Compound	Symmetry	Theory	Formation energy per atom including spin-orbit coupling [eV/atom]
Ra3Mg4Sn4	Immm	ML-r2SCAN	-0.54
Ca2ScZn4Al3	Pmmm	ML-r2SCAN	-0.33
BiTi2O4	Cc	ML-r2SCAN	-2.70
Ti$_4$AgZr	P2/c	ML-r2SCAN	0.03